Surrogate-model predictions

Crystal; Functional; Work of separation [J/m²]
tetragonal V8N(110) with a hcp lutetium(0001) overlayer; estimated r2SCAN+rVV10; 3.48